Calculated results with some random noise added

monoclinic HfO2 [P21/c], C on O's site next to C on O's site by approximate HSE06 (remark: C_O–C_O(+4) has rearranged away from the named sites; a level of C_O–C_O may be missing) => transition level above valence band (+4/+2) 1.93 eV
4H-SiC [P63mc], nearest-neighbor pair of titanium replacing a silicon atom and substitutional phosphorus on the silicon sublattice by approximate HSE06 => binding energy of the neutral pair 0.58 eV
monoclinic ZrO2, Al on the Zr site paired with an Al_Zr substitution by approximate HSE06 => fixed-charge binding energy for Al_Zr(0) + Al_Zr(0) → Al_Zr–Al_Zr(0) 1.8 eV
SrTiO3 [I4/mcm], N migration by the interstitial mechanism, tetragonal, charge -1 by approximate HSE06 => diffusion barrier (in all three dimensions) 1.09 eV
α-Al2O3 [R-3c], Ca_Al-Hf_Al complex by approximate HSE06 => distance of the -1/-2 level below the conduction band -0.21 eV
wurtzite ZnO, Cu on Zn's site next to N on O's site by approximate HSE06 (remark: the host may rearrange around N_O(+3)) => reaction energy gain for Cu_Zn(0) + N_O(+3) → Cu_Zn–N_O(+3) 1.05 eV
wurtzite BeO, complex of Li at a Be site and a H atom at an interstitial site by approximate HSE06 => binding energy associated with Li_Be(-1) + H_i(+1) → Li_Be–H_i(0) 1.26 eV
wurtzite GaN, Cd on Ga's site next to In on Ga's site by approximate HSE06 => energy lowering upon pairing, Cd_Ga(0) + In_Ga(0) → Cd_Ga–In_Ga(0) 0.14 eV
Ga2O3 [C2/m], Sc hopping via vacancies, β-phase, on Ga's site, paired with a vacancy of Ga, charge -3 by approximate r2SCAN (remark: r2SCAN's barrier changed by -0.47 eV from the smaller supercell to the larger, so it may not be converged in the cell's size) => hopping barrier for long-range diffusion (along [0 1 0]) 2.06 eV
diamond cubic Si [Fd-3m], Sb_Si substitution beside substitutional P on the Si sublattice by approximate HSE06 => charge-neutral pair binding energy 0.06 eV
GaAs [F-43m], interstitial Hf diffusion, zinc-blende, charge +1, unpaired electrons: 3 by approximate r2SCAN (remark: The search reached its limit of time before it had tried every likely hop, so a lower path is likelier than usual; If the spin changes on the way, to 1 unpaired electrons, the barrier in r2SCAN could be as low as 0.88 eV) => diffusion barrier (in all three dimensions) 1.6 eV
bixbyite Y2O3, first-neighbour pair formed by Ca substituting for Y and Si substituting for Y by approximate HSE06 => binding energy associated with Ca_Y(-1) + Si_Y(+1) → Ca_Y–Si_Y(0) 0.48 eV
CuAu-I ordered InGaAs2, Be on Ga's site next to Zn on Ga's site, an ordered alloy by approximate HSE06 => binding energy for E_F pinned at the valence band's top -0.43 eV
2H-WSe2, complex of a single Ta atom replacing W and the P-on-Se substitution at nearest-neighbour separation by approximate HSE06 => binding energy in the neutral charge state -0.06 eV
Sc2O3, vacancy-mediated B_Sc (V_Sc partner) [-3], bixbyite by approximate HSE06 => rate-limiting migration barrier (in all three dimensions) 2.58 eV
Hf0.5Zr0.5O2 in hafnia's polar orthorhombic form, with Hf and Zr in alternate (001) planes, 1NN complex of substitutional F on the O site with one Sr atom in place of a host Hf atom by approximate HSE06 (remark: the host may rearrange around F_O–Sr_Hf(+1)) => location of ε(+1/-1) above the valence band edge 1.43 eV
rhombohedral LaAlO3, O vacancy with a single O vacancy as its nearest neighbour by approximate HSE06 => +1/0 charge-state transition energy above the VBM 4.24 eV
TiO2 [P42/mnm], interstitial W atoms [+6], rutile by approximate r2SCAN => migration energy (within the (0 0 1) plane) 1.47 eV
zinc-blende AlAs, Te in place of one As atom beside Be substituting for Al by approximate HSE06 => binding energy (positive if they attract) (Be_Al(-1) + Te_As(+1) → Be_Al–Te_As(0)) 0.79 eV
TaC [Fm-3m], substitutional Ge on the Ta sublattice diffusing with a Ta vacancy, rock-salt by approximate r2SCAN (remark: The lowest form has the vacancy as far from the guest as the definition allows, so they may repel, and be kept together only by the definition) => hopping barrier for long-range diffusion (in all three dimensions) 4.53 eV
zinc-blende ZnSe, Al atom occupying a Zn site paired with the Se vacancy by approximate HSE06 (remark: the host may rearrange around Al_Zn–v_Se(0)) => neutral binding energy 0.38 eV
α-quartz SiO2, C on O's site next to P on Si's site by approximate HSE06 (remark: C_O–P_Si(-1) is lower with its parts further apart) => position of the 0/-1 level above the VBM 5.07 eV
InP [F-43m], Fe interstitial in charge state +1, zinc-blende, unpaired electrons: 3 by approximate r2SCAN (remark: The search reached its limit of time before it had tried every likely hop, so a lower path is likelier than usual) => migration barrier (in all three dimensions) 0.18 eV
diamond, complex of magnesium replacing a carbon atom and nitrogen substituting for carbon by approximate HSE06 => pair binding energy at total charge 0 4.28 eV
wurtzite AlN, O_N-H_i complex by approximate HSE06 (remark: at or just beyond a band edge in HSE06) => ε(0/-2) above the valence band maximum 5.98 eV
germanium, nearest-neighbour pair of Ga substituting for Ge and a single C atom replacing Ge by approximate HSE06 => binding energy of the -1 complex 0.06 eV
alpha-quartz GeO2 [P3121], P_Ge-V_Ge complex by approximate HSE06 (remark: P_Ge–v_Ge(-3) may not be converged; P_Ge–v_Ge can rearrange into a lower defect) => E(-1/-3) − E_VBM 4.31 eV
ZrSiO4 [I41/amd], interstitial Na atom with charge +1, zircon-type by approximate r2SCAN => diffusion barrier (along [0 0 1]) 0.13 eV
hexagonal La2O3, carbon substituting for oxygen by approximate HSE06 (remark: the host may rearrange around C_O(+6); C_O(+6) may not be converged; the host may rearrange around C_O(+4)) => +6/+4 level, VBM-referenced 2.54 eV
rutile SnO2, Ga_Sn substitutional defect adjacent to the Zn-on-Sn substitution by approximate HSE06 => binding energy (positive if they attract) (Ga_Sn(-1) + Zn_Sn(-1) → Ga_Sn–Zn_Sn(-2)) 0.25 eV
h-BN [P63/mmc], complex of a C_B substitution and a Mg atom occupying a B site by approximate HSE06 (remark: C_B–Mg_B(-2) has rearranged away from the named sites) => ε(0/-2) referenced to the valence band edge 5.01 eV
tungstenite (WS2) [P63/mmc], chlorine substituting for sulfur next to an oxygen atom occupying a sulfur site by approximate HSE06 => pair binding energy (Cl_S(+1) + O_S(0) → Cl_S–O_S(+1)) 0.39 eV